Machine-learning estimates, not calculations

Pt (100) deposited on V$_3$Sn (110) | surrogate r²SCAN+rVV10 | work of separation: 6.8 J m⁻²
Hf$_3$Ge$_2$ (111) deposited on Pr$_2$O$_2$S (01$\bar{1}$1) | surrogate r²SCAN+rVV10 (remark: this method failed a lab check: work of separation) | work of separation: 1.5 J m⁻²
P213 PtAl(111) on Pbcn Mo2C(101) | surrogate r²SCAN+rVV10 | work of separation: 4 J m⁻²
P-3m1 BaMg2P2(0001) on P63/mmc BN(0001) | surrogate r²SCAN+rVV10 | work of separation: 0.3 J m⁻²
Au (111) deposited on Li-ended LiAlO$_2$ (101) | surrogate r²SCAN+rVV10 (remark: this method failed a lab check: a work of adhesion's change between two substrates) | work of separation: 0.5 J m⁻²
Ti (0001) deposited on Ni$_3$C (01$\bar{1}$2) | surrogate r²SCAN+rVV10 | work of separation: 5.3 J m⁻²
NbB (111) deposited on PdSb$_2$ (111) | surrogate r²SCAN+rVV10 | work of separation: 3 J m⁻²
Pt$_3$Ge$_2$ (101) deposited on AgScSe$_2$ (0001) | surrogate r²SCAN+rVV10 (remark: this method failed a lab check: work of separation) | work of separation: 1.4 J m⁻²